Estimates, from a fitted model

Columns: ML-estimated stiffness coefficient C11 [gigapascals]; ML-estimated thermal conductivity [W/(cm K)]; ML-estimated incompressibility [GPa]; ML-estimated average atomic volume [Å³]; ML-estimated Hill shear modulus [GPa]
RbCd0.5Ca0.5F3 (space group Pm-3m, cubic) is 110, 0.0239, 52, 17.44, 28
Pt0.3Ni0.7 is 287, 0.89, 214, 12.33, 80
CaRu0.5Ir0.5F6 is 49.1, 0.0139, 25.4, 14.04, 16